Properties predicted by machine learning for known or invented materials

| formula | space group | theory | remark | result |
|---|---|---|---|---|
| MgSe0.25Te0.75–cadmium telluride heterointerface, coherently strained to (001)-oriented InP | - | ML-HSE06 with spin–orbit coupling | this method failed a lab check | conduction band lineup (CdTe measured from MgSe0.25Te0.75) -0.70 eV |
| diplatinum silicide/In2AsP (001) Schottky junction | - | ML-r2SCAN | - | interfacial energy 0.80 J m⁻² |
| rhombohedral Sc2BiAs | R-3m | ML-r2SCAN | - | ΔEf -1.20 eV per atom |
| MnF5 | Pnma | ML-r²SCAN+U | without LO-TO splitting | highest Γ-point phonon frequency 797 cm⁻¹ |